{"compound": "β-bismuth fluoride", "method": "ML-DFT (r2SCAN)", "maximum phonon gap [1/cm]": 0}